Values estimated by a neural network for materials that may not exist.

Crystal  Symmetry  Theory  Result
orthorhombic BaTlS₃  Imma, no. 74  ML-r2SCAN, quasi-harmonic to first order  mean linear thermal expansion at 300 K by r2SCAN 19.7 10⁻⁶/K
triclinic Ga₂HfBaO₆  P1, no. 1  ML-r2SCAN  mean linear thermal expansion at 300 K 7.4 ppm/K